These calculated values have been blurred a little, so none is exact

When a Nb–S defect pair (Nb_Hf–S_O) in monoclinic hafnia [P21/c, No. 14] is calculated with approximate HSE06 hybrid DFT (remark: a level of Nb_Hf–S_O may be missing), the transition level below conduction band (+3/+1) is 4.03 eV.